Values estimated by a neural network

ML-HSE06 run on Ca2Y2O5 [P-1], interstitial H (remark: further charges may be stable) finished: (+/0) defect level above the top of the valence band = 3.60 eV
ML-DD-RSH-CAM run on boron monosulfide (BS) [#191], Li at an interstitial site (remark: further charges may be stable) finished: (+/0) defect level above the top of the valence band = 2.95 eV